Compound  Space group  Case  Theory  Result
BaFeRuGe2  I-4m2  -  ML-r2SCAN  ε″ (interband, 0.5 eV) 24.1
SrCo2N2  I4/mcm  -  ML-r2SCAN  λ at the reflectance dip 497 nm
Hf2Ni3AuZn2  P3m1  -  ML-r2SCAN  elastic stiffness constant C13 110 GPa
GaAlV2O6  R3  -  ML-r2SCAN+U  Weiss constant θ 23 K
Sr3SbN  Pm-3m  -  ML-r2SCAN  highest zone-center longitudinal optical phonon frequency 363 cm^-1
Sc5CoRh4  P4/mmm  -  ML-r2SCAN  absorption cross section per particle volume (C_abs/V) for a small sphere immersed in water, 700 to 1350 nm 5.67 μm²/μm³
AsSi  I41/acd  for T = 300 K  ML-r2SCAN  frequency below which phonons contribute 50% of κL 53.6 cm^-1
La2MgPt3Ge4  P-4m2  -  ML-r2SCAN  ρ0λ product 17.1 ×10⁻¹⁶ Ω m²